Predictions of a model fitted to DFT for real and hypothetical materials (not simulated directly):

We ran ML-HSE06 hybrid DFT on vanadium incorporated on the Ge sublattice in CuGeLa₃S₇ (P6₃) (remark: further charges may be stable) and found that its acceptor ionization energy (0/-1) is 1.22 eV.
We ran ML-DD-RSH-CAM on a missing O atom (v_O) in HfO₆Si₂ (C2/c) (remark: further charges may be stable) and found that its acceptor ionization energy (0/-1) is 8.27 eV.
We ran ML-HSE06 hybrid DFT on Te incorporated on the As sublattice (Te_As) in AsO₄Y (I4₁/a) (remark: further charges may be stable) and found that its acceptor ionization energy (0/-1) is 4.46 eV.
We ran ML-r²SCAN+rVV10 with HSE06 band edges on interstitial Ag in Cs4CuAgP2 (C2/m) (remark: further charges may be stable) and found that its acceptor ionization energy (0/-1) is 1.52 eV.
We ran ML-r²SCAN+rVV10 with HSE06 band edges on N on Se's site in Sr2GaAlSe5 (Cmc21) (remark: further charges may be stable) and found that its acceptor ionization energy (0/-1) is 0.96 eV.
We ran ML-r²SCAN with HSE06 band edges on C incorporated on the As sublattice (C_As) in As₂SSr₄ (I-42d) (remark: further charges may be stable) and found that its acceptor ionization energy (0/-1) is 1.15 eV.
We ran ML-r²SCAN+rVV10 with HSE06 band edges on Se on Cu's site in Cu6NbVSe8 (P-42m) (remark: further charges may be stable) and found that its acceptor ionization energy (0/-1) is 1.01 eV.
When N incorporated on the Se sublattice (N_Se) in Ba₂P₄Se₁₃ (P2₁/c) is calculated with ML-HSE06 hybrid DFT (remark: further charges may be stable), the acceptor ionization energy (0/-1) is 0.56 eV.
When a missing Mg atom (v_Mg) in Lu₄Mg₃S₂Se₇ (P-3m1) is calculated with ML-r²SCAN with HSE06 band edges (remark: further charges may be stable), the acceptor ionization energy (0/-1) is 0.36 eV.
We ran ML-DD-RSH-CAM on Mn incorporated on the Hf sublattice (Mn_Hf) in HfO₇Si₂Sn (C2) (remark: further charges may be stable) and found that its acceptor ionization energy (0/-1) is 0.94 eV.
We ran ML-HSE06 hybrid DFT on Mg incorporated on the Sc sublattice (Mg_Sc) in Ba₃O₉Sc₄ (R-3m) (remark: further charges may be stable) and found that its acceptor ionization energy (0/-1) is 0.53 eV.
When Zn incorporated on the Ra sublattice (Zn_Ra) in F₈RaSr₃ (Pm-3m) is calculated with ML-r²SCAN with HSE06 band edges (remark: further charges may be stable), the acceptor ionization energy (0/-1) is 7.34 eV.
When In on Mn's site in MnSe (Pnma) is calculated with ML-DD-RSH-CAM (remark: further charges may be stable), the acceptor ionization energy (0/-1) is 1.75 eV.
We ran ML-r²SCAN with HSE06 band edges on I vacancy in C7H7IO2 (P21) (remark: further charges may be stable) and found that its acceptor ionization energy (0/-1) is 3.47 eV.
We ran ML-DD-RSH-CAM on interstitial Ba in BaZnOTe (P3m1) (remark: further charges may be stable) and found that its acceptor ionization energy (0/-1) is 3.10 eV.
When N on O's site in GeO2 (P42/mnm) is calculated with ML-r2SCAN meta-GGA (remark: further charges may be stable), the acceptor ionization energy (0/-1) is 2.26 eV.